Machine-learning estimates, not calculations

- monoclinic HfO2 [P21/c], In occupying one Hf site immediately neighbouring La occupying one Hf site: ML-HSE06 reaction energy gain for In_Hf(-1) + La_Hf(-1) → In_Hf–La_Hf(-2) -0.06 eV